Predictions of a model fitted to DFT.

Mn13Sc4Sb2Ge2O28 (C2/m); ML-r²SCAN+U; ferromagnetic stabilization energy relative to the lowest competing magnetic order: -47 meV per magnetic atom